| formula | symmetry | case | theory | remark | formation energy ΔEf with the Fermi level at the center of the bandgap [eV] |
|---|---|---|---|---|---|
| orthorhombic copper thiophosphate (Cu₃PS₄) | Pmn2₁ | Li_Cu, under the most favorable growth conditions for the defect | ML-r2SCAN with HSE06 band edges | further charges may be stable | 0.0 |